| crystal | space group | theory | imaginary part of the interband dielectric function at 0.75 eV |
|---|---|---|---|
| Ba4NiGa3 | Pmm2 | ML-r2SCAN | 26.7 |